{"formula": "Rb3LiBr4", "sg": "C2/m", "xc": "ML-r2SCAN+rVV10", "electron effective mass [electron masses]": 0.40}
{"formula": "Ag1 As2 Na3 P1 Sc1 Sr2", "sg": "P-6m2", "xc": "ML-r2SCAN", "electron effective mass [electron masses]": 0.51}
{"formula": "Mg1 Na2 S4 Si1", "sg": "C2/c", "xc": "ML-r2SCAN+rVV10", "electron effective mass [electron masses]": 0.55}
{"formula": "SmVO4", "sg": "Cmcm", "xc": "ML-r2SCAN", "electron effective mass [electron masses]": 1.35}
{"formula": "Na1 O12 P3 Sn2", "sg": "R-3", "xc": "ML-r2SCAN", "electron effective mass [electron masses]": 0.54}
{"formula": "MnHPO3·H2O", "sg": "Cc", "xc": "ML-r2SCAN+U", "electron effective mass [electron masses]": 0.88}
{"formula": "CaMgMn6S3Br10", "sg": "C2", "xc": "ML-r2SCAN+rVV10", "electron effective mass [electron masses]": 2.22}
{"formula": "Ba1 Bi2 Mn1 S5", "sg": "I4/mcm", "xc": "ML-r2SCAN", "electron effective mass [electron masses]": 0.42}
{"formula": "ordered AgMg0.125Zn1.875AlO4", "sg": "I-4", "xc": "ML-r2SCAN", "electron effective mass [electron masses]": 0.35}
{"formula": "CuZnAs2O7", "sg": "P-1", "xc": "ML-r2SCAN", "electron effective mass [electron masses]": 12.1}
{"formula": "Be2 Se3 Zn1", "sg": "Cmc21", "xc": "ML-r2SCAN+rVV10", "electron effective mass [electron masses]": 0.39}
{"formula": "Cs2 Lu2 Te6 U1", "sg": "C2/m", "xc": "ML-r2SCAN+rVV10", "electron effective mass [electron masses]": 7.3}